README: all listed values are machine-learned estimates of what the stated method would give and should not be cited as calculations or measurements. Some random noise has been added.

Modelling a complex of Na at a site normally held by Hf and a vacancy on the Si sublattice at nearest-neighbour separation in hafnon, HfSiO4 with ML-predicted HSE06, one finds that the association energy (energy released on pairing, with all species neutral) is 3.59 eV.
The entry for the Li(110)/ZrN(001) (rock salt structure) stack with 0.92 ML of B between the layers (remark: not checked against measurements) records the ML-predicted r2SCAN interfacial work of separation as 1.86 J/m².
Applied to substitutional Au on the La site immediately neighbouring Ga at a site normally held by Al in rhombohedral LaAlO3, ML-predicted HSE06 gives the defect-pair binding energy (all species neutral, positive for attraction) as about 0.5 eV.
Result for Cr substituting for W next to one Sr atom in place of a host W atom in bulk 2H-WSe2, ML-predicted HSE06 level, binding energy (cost of moving the two defects far apart, all species neutral): 0.67 eV.
For an extra W atom between lattice sites at the plane of contact between ScGe and Ge(111) (remark: an idealized interface), ML-predicted r2SCAN gives the dopant segregation energy (best interface site relative to the semiconductor interior, negative if the interface is preferred) as -2.16 eV.
